ML estimates for real and hypothetical materials

formula  space group  case  functional  remark  result
La$_{2}$IrPtZn  P4/nmm  (103) facet  an ML model of the study of adsorption in HSE06+D4 (starting from r2SCAN's structures)  -  HSE06-D4 adsorption energy of CO -2.24 eV
PtS(101) [P4$_{2}$/mmc]/InN(0001)A [P6$_{3}$mc] heterojunction  -  -  ML-r2SCAN+rVV10 with HSE06 band edges  -  barrier height for holes going from PtS to InN 0.66 eV
GaAs0.375Sb0.625/AlAs on InP(001)  -  -  ML-HSE06 + SOC  this method failed a lab check  barrier height for holes going from GaAs$_{0.375}$Sb$_{0.625}$ to AlAs 0.97 eV
Mg$_{6}$Ga$_{5}$Cu$_{3}$S$_{3}$N$_{9}$  P3m1  -  ML-HSE06  -  estimated energy gap 0.00 eV